Predictions of a model fitted to DFT (not simulated directly):

[ML-r2SCAN meta-GGA] KIn2 (#227): room-temperature resistivity = 24.9 μΩ cm